# Neural-network predictions

With ML-r2SCAN with HSE06 band edges, we obtain for a ZrNi₂Ga contact to AlAs(001) (remark: this method failed a lab check) a barrier height Φ_Bn of 0.71 eV.

Calculations on an Y₂In contact to InP(110) with ML-r2SCAN with HSE06 band edges (remark: this method failed a lab check) yield a barrier height Φ_Bn of 0.16 eV.

Calculations on WP2 on AlN(10-10) with ML-r2SCAN with HSE06 band edges (remark: this method failed a lab check) yield a barrier height Φ_Bn of 2.12 eV.

With ML-r2SCAN with HSE06 band edges, we obtain for TiGa3 on Cd2SeTe(001) (remark: this method failed a lab check) a barrier height Φ_Bn of -0.03 eV.

With ML-r2SCAN with HSE06 band edges, we obtain for ZrAg on InP(001) (remark: this method failed a lab check) a barrier height Φ_Bn of 0.20 eV.

With ML-r2SCAN with HSE06 band edges, we obtain for a Zr₃Cu₄Si₂ contact to GaN(0001̄) (remark: this method failed a lab check) a barrier height Φ_Bn of 0.84 eV.

With ML-r2SCAN with HSE06 band edges, we obtain for a PtIn₂ contact to O-terminated diamond(100) (remark: this method failed a lab check) a barrier height Φ_Bn of 3.28 eV.

Calculations on an IrO₂ contact to Si(110), with Ge segregation with ML-r2SCAN with HSE06 band edges (remark: this method failed a lab check) yield a barrier height Φ_Bn of 0.47 eV.

Calculations on an AuIn₂ contact to GaN(0001) with ML-r2SCAN with HSE06 band edges (remark: this method failed a lab check) yield a barrier height Φ_Bn of 0.71 eV.

Calculations on a Co₂Si contact to Si(100), with B segregation with ML-r2SCAN with HSE06 band edges (remark: this method failed a lab check) yield a barrier height Φ_Bn of 0.64 eV.

With ML-r2SCAN with HSE06 band edges, we obtain for Ti2Pd3 on O-terminated diamond(001) (remark: this method failed a lab check) a barrier height Φ_Bn of 2.81 eV.

Calculations on a Ca₅Au₂ contact to Ge(110) with ML-r2SCAN with HSE06 band edges (remark: this method failed a lab check) yield a barrier height Φ_Bn of 0.59 eV.

Calculations on a Ru₂P contact to Si(110) with ML-r2SCAN with HSE06 band edges (remark: this method failed a lab check) yield a barrier height Φ_Bn of 0.51 eV.

With ML-r2SCAN with HSE06 band edges, we obtain for Ti4P3 on AlGaN2(0001) (remark: this method failed a lab check) a barrier height Φ_Bn of 1.06 eV.

With ML-r2SCAN with HSE06 band edges, we obtain for a LaS contact to SiGe(100) (remark: this method failed a lab check) a barrier height Φ_Bn of 0.76 eV.

With ML-r2SCAN with HSE06 band edges, we obtain for Mo3S4 on Si(001) (remark: this method failed a lab check) a barrier height Φ_Bn of 0.42 eV.

Calculations on RuZn3 on InGaP2(001) with ML-r2SCAN with HSE06 band edges (remark: this method failed a lab check) yield a barrier height Φ_Bn of 0.79 eV.

With ML-r2SCAN with HSE06 band edges, we obtain for TiAl2 on AlAs(001) (remark: this method failed a lab check) a barrier height Φ_Bn of 0.69 eV.

With ML-r2SCAN with HSE06 band edges, we obtain for ScNi2 on diamond(111) (remark: this method failed a lab check) a barrier height Φ_Bn of 4.06 eV.

With ML-r2SCAN with HSE06 band edges, we obtain for a LaPd₅ contact to GaN(0001) (remark: this method failed a lab check) a barrier height Φ_Bn of 0.97 eV.

With ML-r2SCAN with HSE06 band edges, we obtain for a W₂B contact to AlGaSb₂(110) (remark: this method failed a lab check) a barrier height Φ_Bn of 0.27 eV.

With ML-r2SCAN with HSE06 band edges, we obtain for a Hf₃Si₂ contact to N-terminated diamond(100) (remark: this method failed a lab check) a barrier height Φ_Bn of 3.45 eV.

Calculations on a PdPb₂ contact to InGaAs₂(110) with ML-r2SCAN with HSE06 band edges (remark: this method failed a lab check) yield a barrier height Φ_Bn of 0.06 eV.

With ML-r2SCAN with HSE06 band edges, we obtain for a RhIn contact to c-BN(001) (remark: this method failed a lab check) a barrier height Φ_Bn of 3.52 eV.